ML-r2SCAN+rVV10 with HSE06 band edges predicts that R-3m NaHoS2(0001) on R-3m RbDyO2(10-14) (remark: 4f levels left out) has a valence band step from RbDyO2 to NaHoS2 of 0.47 eV.
ML-r2SCAN with HSE06's shift predicts that amorphous B47Si46Sr7 oxide (remark: a learned potential made the glass; this method failed a lab check) has an estimated Tauc optical gap of 7.49 eV.
ML-r²SCAN predicts that a neutral Vac_Ni center in MnNi3 in Pm-3m (Ni-rich) has an energy of formation of 1.97 eV.
ML-r²SCAN gives NaMgAlSb2 in P21/c a lattice contribution to the thermal conductivity at 300 K (directional average, single isotope per element, r2SCAN + BTE) of 1.52 W/(m·K).
ML-r²SCAN gives Ba6V8Au3N2 in R3m a resistivity ρ at 300 K of 134 micro-ohm cm.
ML-r2SCAN with HSE06 band edges predicts that an Al_Ge center in MgAl2GeN4 in I-42m (in the growth that favours it most) (remark: further charges may be stable) has a formation energy for E_F in the middle of the band gap of 0.73 eV.
ML-r2SCAN+rVV10 gives amorphous Si0.55Hf0.45O1.02N0.65 (remark: a learned potential made the glass) a Young's modulus E of 140 GPa.
ML-r²SCAN predicts that ordered CaAl1.5Ga0.5Ge3 in P3m1 has an E_form of -0.33 eV/atom.
ML-r2SCAN with hybrid band edges predicts that the a-Y0.6La0.4O1.5/1L-MoS2 heterojunction (remark: a learned potential made the glass; this method failed a lab check) has a conduction band step from MoS2 to Y0.6La0.4O1.5 of 3.63 eV.
ML-r2SCAN+rVV10 gives tetragonal InPS4 (100) deposited on cubic CsAu (110) (remark: this method failed a lab check) a W_sep of 0.46 J/m2.
ML-r2SCAN+rVV10 gives Rb4Cu3Ge7Sb3Se19 in P21/m a CBM effective mass of 0.55 m₀.
ML-r²SCAN predicts that Co2AlSi2 in P-3m1 has a mean linear CTE at 300 K of 8.8 10⁻⁶/K.
ML-HSE06 + spin-orbit coupling predicts that Al0.6875Ga0.3125As0.1875Sb0.8125/In0.0625Al0.9375As0.375Sb0.625 on InAs0.75Sb0.25(001) (remark: this method failed a lab check) has a valence band step from In0.0625Al0.9375As0.375Sb0.625 to Al0.6875Ga0.3125As0.1875Sb0.8125 of 0.17 eV.
ML-r2SCAN+rVV10 with HSE06 band edges gives a monoclinic Ta2Te3 (20-1)/hexagonal ZnO (10-10) stack (remark: this method failed a lab check) a Schottky barrier to the conduction band of 0.74 eV.
an ML model of a learned potential gives amorphous Se54Si21Ge18As7 a density (d) of 3.75 g/cm3.
ML-HSE06 + spin-orbit coupling gives the In0.25Ga0.75As/Al0.3125Ga0.6875As0.75Sb0.25 heterojunction grown on GaAs(001) (remark: this method failed a lab check) a valence band step from Al0.3125Ga0.6875As0.75Sb0.25 to In0.25Ga0.75As of -0.14 eV.
ML-HSE06 gives calcium pyroantimonate in Fd-3m an electronic part of the relative permittivity (ε_el) of 3.67.
ML-r2SCAN+rVV10 predicts that Al2Ga4Se2SO18 in I41/a has a G of 79 GPa.
ML-r²SCAN predicts that the (10-14) surface of MnIr2Al4 in R-3m has a surface energy per unit area of 1.88 J/m2.
ML-PBEsol gives Sc2Mg12As3 in P-3m1 a resistivity ρ at 300 K of 20.5 micro-ohm cm.
ML-r²SCAN predicts that the (001) surface of YNiCu in Pmma has a workfunction of 3.44 eV.
ML-r²SCAN predicts that VPd3 in P63/mmc has a G of 68 GPa.
ML-r²SCAN gives LaRuAl5 in Ima2 an intraband plasma frequency of 3.54 eV.
ML-HSE06 + spin-orbit coupling predicts that the Zn0.125Cd0.875Se/Hg0.1875Cd0.125Mg0.6875Se heterojunction grown on CdS0.125Se0.875(001) (remark: this method failed a lab check) has a valence band step from Hg0.1875Cd0.125Mg0.6875Se to Zn0.125Cd0.875Se of 0.31 eV.
ML-r2SCAN+rVV10 gives the K3La2BiS6 (20-1) surface in C2/m a surface energy per unit area of 0.53 J/m2.
ML-r2SCAN+rVV10 with HSE06 band edges gives HfO2 (011) (Pbca) covered by orthorhombic Ag2GeO3 (010) a valence band step from HfO2 to Ag2GeO3 of 1.38 eV.
ML-r2SCAN+rVV10 gives GeV2S5 in C2/m an E_form of -0.87 eV/atom.
ML-r2SCAN+D3 predicts that amorphous As43Se32Si25 (remark: a learned potential made the glass) has an estimated E_gap (excl. tail states) of 1.72 eV.
ML-r²SCAN gives the Li4HfGeMo2O12 (010) surface in Pnn2 (from the bulk band edges) an IP of 7.49 eV.
ML-r²SCAN gives CrPt2Ge4 in C2/m an intraband plasma frequency of 3.38 eV.
ML-r²SCAN predicts that Li2Zn6Ga3Ni10 in P-31m has an E_form of -0.26 eV/atom.
ML-r2SCAN+rVV10 predicts that the ScIn3Ti2S10 (131) surface in C2/m has a surface energy per unit area of 0.50 J/m2.